Estimated by a model fitted to DFT

1. P42/mnm RuO2(110) on Pm-3m LaCd(100): ML-estimated r2SCAN+rVV10 work of separation 5.04 J/m²
2. P4/mmm NbIr(110) on I41/amd YSi2(001): ML-estimated r2SCAN+rVV10 work of separation 5.2 J/m²
3. orthorhombic BaPd(111) grown on SnSe(100) [Pnma]: ML-estimated r2SCAN+rVV10 (remark: this method failed a lab check: work of separation) work of separation 0.97 J/m²
4. cubic LaRh$_2$(111) grown on trirutile MgSb$_2$O$_6$(101): ML-estimated r2SCAN+rVV10 (remark: this method failed a lab check: work of separation) work of separation 2.66 J/m²
5. monoclinic Cu$_2$GeSe$_3$(010) grown on chalcopyrite AgInTe$_2$(001): ML-estimated r2SCAN+rVV10 work of separation 0.55 J/m²
6. P63/mmc Zn(10-10) on Pm-3m FeNi3(100): ML-estimated r2SCAN+rVV10 work of separation 3.71 J/m²
7. orthorhombic Pt$_3$Ge$_2$(100) grown on face-centered cubic Ag(100): ML-estimated r2SCAN+rVV10 work of separation 2.41 J/m²
8. cubic HfW$_2$(111) grown on hexagonal NbAu$_2$(10$\bar{1}$0): ML-estimated r2SCAN+rVV10 work of separation 5.8 J/m²
9. Fm-3m KH(110) on R-3 MgPdF6(11-20): ML-estimated r2SCAN+rVV10 work of separation 2.31 J/m²
10. Fm-3m ZrN(100) on Fm-3m Ir2P(100): ML-estimated r2SCAN+rVV10 work of separation 3.94 J/m²
11. tetragonal Nb$_3$B$_2$(110) grown on cubic CaO(100): ML-estimated r2SCAN+rVV10 (remark: this method failed a lab check: work of separation) work of separation 1.37 J/m²
12. orthorhombic Nb$_2$C(100) grown on NaCl-type TbTe(100): ML-estimated r2SCAN+rVV10 work of separation 1.91 J/m²